Predictions of a model fitted to DFT for real and hypothetical materials (not calculations)

Calculations on Sn₆Te₅Se (space group C2/m) with ML-r2SCAN+rVV10 yield a predicted electronic band gap of 0.0 eV.

Calculations on Mn6SiTe4 (space group I4/mmm) with ML-r2SCAN+rVV10 yield a modulus of elasticity in shear of 18 GPa.

Calculations on amorphous Si₀.₇₄Al₀.₂₁La₀.₀₅OxNy (N/(N+O) = 0.36) with ML-r²SCAN (remark: a learned potential made the glass) yield a per-atom formation energy of -2.2 eV/atom.

With ML-r2SCAN+rVV10, we obtain for Na₂Pb₃Se₄ (space group C2/m) (temperature: 300) an isotope-pure κ_ph at room temperature, averaged over directions (BTE, r2SCAN) of 0.7 W/(m·K).

With ML-r2SCAN+rVV10 with HSE06 band edges, we obtain for an In_S center in In₂SiSeS₂ (space group C2/m) (remark: further charges may be stable) a (0/1-) defect level above the top of the valence band of 0.8 eV.

With ML-r²SCAN, we obtain for Ti5Ge3 on GaP(110) an interfacial energy γ of 0.3 J/m².

Calculations on Ba(N₃)Cl (space group P2₁/m) with ML-HSE06 yield a predicted electronic band gap of 5.4 eV.

With ML-HSE06, we obtain for La6Ge2NS (space group P21/c) a predicted electronic band gap of 0.0 eV.

Calculations on Hf₇TiO₁₆ (space group P4̄2m) with ML-r²SCAN yield a total (electronic + ionic) dielectric constant of 39.

Calculations on amorphous Si₀.₈₄La₀.₁₆O₁.₉₂ with ML-r2SCAN+rVV10 (remark: a learned potential made the glass) yield an energy of formation ΔE_f of -3.1 eV/atom.

With ML-r2SCAN+rVV10, we obtain for SrRh₂Se₄ (space group P6̄) a hole effective mass of 2.0 m_e.

With ML-r²SCAN, we obtain for Na₄Ag₂Hg₃Cl₁₂ (space group I4̄c2) an electronic dielectric permittivity ε_el (r2SCAN meta-GGA) of 3.3.

With ML-r2SCAN+rVV10, we obtain for a WC(101̄0) (P6̄m2)/KCl(100) (Fm3̄m) stack (remark: this method failed a lab check) a work of separation (WoS) of 0.3 J/m².

With ML-r²SCAN, we obtain for Ag₂GeTe₂O (space group Cmc2₁) a formation energy of -0.3 eV/atom.

Calculations on the Ni₃CuZn₄(1 1 0) surface (space group Im3̄m) with ML-BEEF-vdW, on RPBE's structures yield a CO adsorption energy (BEEF-vdW) of -1.4 eV.

With ML-r2SCAN+rVV10 with HSE06 band edges, we obtain for TiN(001) on Pb-ended PbTiO3(100) (tetragonal perovskite structure) a Schottky barrier height for electrons of 0.5 eV.

With ML-r²SCAN, we obtain for Mo alloyed with Sc (T = 750 K) a segregation free energy at grain boundaries (ΔF_seg) of -0.5 eV.

Calculations on ZrTa4Ti2Nb2O21 (space group Pnma) with ML-HSE06 yield a high-frequency relative permittivity of 4.5.

With ML-r²SCAN, we obtain for Cs4SnRuF12 (space group P31m) an electron effective mass of 34 m_e.

Calculations on LiLuIn₅Ni₃Sb₆ (space group Immm) with ML-r²SCAN yield a plasma energy ħω_p of 3.2 eV.

With ML-HSE06, we obtain for Tl₂PdAs₂S₆ (space group P3̄) a predicted electronic band gap of 1.2 eV.

With ML-r2SCAN+rVV10 with HSE06 band edges, we obtain for an Al_Ge center in CdCu₂GeSe₂S₂ (space group I4̄) (under the most favorable growth conditions for the defect) (remark: further charges may be stable) an E_form (E_F at midgap) of 0.5 eV.

With ML-r²SCAN, we obtain for amorphous Hf56Zr34La10 oxide (remark: a learned potential made the glass) a static k value of 21.

With ML-r2SCAN with HSE06's shift, we obtain for amorphous Zr54S46 (remark: a learned potential made the glass; this method failed a lab check) a predicted Tauc optical gap of 2.9 eV.